These calculated values have been blurred a little, so none is exact

Task: estimate the approximate HSE06 hybrid DFT result for the Nb–Sn complex (Nb_Hf–Sn_Hf) in baddeleyite-type HfO2.
Answer: (1+/0) donor level above the valence band 3.6 eV